Machine-learning estimates, not calculations

cubic LaPt2(111) covered by trigonal Sc2C(0001) was studied in surrogate r²SCAN+rVV10, where its work of separation equals 2.73 J/m².